Surrogate-model predictions for possibly hypothetical materials

Calculations on the Zn2SnAs2Te(11-20) surface in P3m1, trigonal with ML-r²SCAN+rVV10 yield a specific surface energy of 0.61 J/m2. With ML-r²SCAN+U, we obtain for Ti22Ta2O49 in Pm, monoclinic a hole effective mass mh* of 4.7 m_e. Calculations on P-3m1 AgScSe2(10-12) on Pnnm FeSe2(001), fit 3 with ML-r²SCAN+rVV10 with HSE06 band edges yield a barrier height for holes going from AgScSe2 to FeSe2 of 0.09 eV. With ML-r²SCAN, we obtain for Ac3ScP2H2O4 in Cm an electronic contribution to the dielectric constant from r2SCAN of 6.08.